Within ML-r2SCAN+rVV10, non-crystalline Zn0.9Ca0.1OxNy (N/(N+O) = 0.43) (remark: a learned potential made the glass) is found to have a dens. of 5.08 g/cm3. non-crystalline HfO2-BaO-TiO2 (26 mol% BaO and 16 mol% TiO2, balance HfO2) was studied in ML-r²SCAN (remark: a learned potential made the glass), where its dielectric constant κ (static) equals 17.0.